Rough figures, taken from calculations and perturbed at random.

For In in place of Ge or Si at the interface of Ge on Si(111) (1.95×10¹⁴ per cm²), approximate r²SCAN gives the partition energy (inside Ge less inside Si) as about -0.36 eV.
Checked the approximate r²SCAN migration barrier (along [0 0 1]) for Cl interstitial migration in zircon-type HfSiO4 (1- charge state) (remark: In r2SCAN a form with the displaced host atom further from the guest, or the host further rearranged, lies up to 0.6 eV below the lowest compact form) and got about 0.07 eV.
For the transition level below conduction band (0/-1) for the Fe–Sc complex (Fe_{Ga}–Sc_{Ga}) in GaN, the approximate HSE value is about 0.25 eV.
Property: free energy of segregation to grain boundaries; system: Ag alloyed with As (T = 400 K); approximate r²SCAN value: 0.01 eV.
Evaluating the metastable transition level above valence band (-2/-3) for the vacancy–H complex (V_{O}–H_{i}) in ferroelectric orthorhombic HfO2 with approximate HSE gives 5.57 eV.
For reference, the approximate r²SCAN+rVV10 with HSE06 band edges conduction offset (film less substrate) for a CdGeAs2(110)/RbSmSe2(10-11) stack (remark: 4f levels left out) is about -1.64 eV.
This section concerns Al- or Ga-site In at the Al0.5Ga0.5As-on-GaAs(001) interface (0.78×10¹⁴/cm²), whose shift of the band offsets (Al0.5Ga0.5As less GaAs) in approximate r²SCAN is 0.01 eV.
Approximate r²SCAN | Li in Ti at 550 K | segregation energy at the deepest site | about -0.15 eV
Density functional theory with approximate r²SCAN puts the segregation energy (from the interior of Si0.5Ge0.5) for Be in place of Ge or Si at the interface of Si0.5Ge0.5 on Si(001) (1.69×10¹⁴ per cm²) (remark: the alloy is an ordered stand-in) at 0.10 eV.
According to approximate r²SCAN, the migration barrier (within the (0 0 1) plane) for Co interstitial migration in AlN (1+ charge state, unpaired electrons: 2) equals about 1.68 eV.
